# Machine-learning estimates for real and hypothetical materials

- (10-12)-oriented Bi2Zn2Te surface (space group P-6m2): ML-r2SCAN+rVV10 γ_surf 0.38 J m-2
- Pm-3n Nb3Sn(100) on Pm-3m K3AuO(100): ML-r2SCAN+rVV10 (remark: this method failed a lab check) separation work 1.75 J m-2
- amorphous Hf–Ti–Zr–O (18.3 at.% Hf, 9.7 at.% Ti, 5.3 at.% Zr and 66.7 at.% O): ML-r2SCAN+rVV10 (remark: a learned potential made the glass) formation energy E_f -3.61 eV atom⁻¹
- Sc14In7Te3 (space group P4/mmm): ML-r2SCAN+rVV10 shear modulus μ 42.1 GPa
- K7Zr4ON7 (space group Pmc2_1): ML-r2SCANh predicted electronic band gap 2.92 eV
- cubic LiCl(100) with a cubic NaF(100) overlayer, coincidence cell 2: ML-r2SCAN+rVV10 with HSE06 band edges barrier height for holes going from NaF to LiCl -1.71 eV
- amorphous GeAsSbTeS (atomic ratio Ge:As:Sb:Te:S = 24:32:5:8:31): ML-r2SCAN+D3 (remark: a learned potential made the glass) energy of formation -0.04 eV atom⁻¹
- Ba2NiO2Cl2 (space group C2/m): ML-HSEsol static εr 10.2
- cubic Ar(100) with a cubic SrSe(100) overlayer: ML-r2SCAN+rVV10 with HSE06 band edges barrier height for holes going from SrSe to Ar 6.28 eV
- HgZn3Te4 (space group Pmn2_1): ML-r2SCAN+rVV10 conduction-band effective mass 0.099 mₑ
- tetragonal LaCuOSe(102) deposited on orthorhombic Ca2Sn(100): ML-r2SCAN+rVV10 (remark: this method failed a lab check) separation work 1.15 J m-2
- rutile-type IrO2(100) deposited on cubic IrP3(110): ML-r2SCAN+rVV10 (remark: this method failed a lab check) separation work 2.52 J m-2